Properties predicted by machine learning for possibly hypothetical materials:

La₃HfCdAsRuO₇ (P1̄, No. 2) was studied in ML-r2SCAN+U, with HSE06's ε∞, where its static dielectric constant equals 26.1.
Within ML-r2SCAN and r2SCAN+rVV10, BaGa₃SeS₁₀ (P2₁, No. 4) is found to have a static dielectric constant of 10.4.